# Neural-network predictions for possibly hypothetical materials (not first-principles results)

Crystal, Space group, Functional, Bulk modulus K [GPa]
tetragonal lanthanum yttrium manganese germanide (LaYMn4Ge4), P4/mmm, ML-DFT (r2SCAN), 81
cubic copper scandium oxide (Cu5ScO4), P2_13, ML-DFT (r2SCAN), 97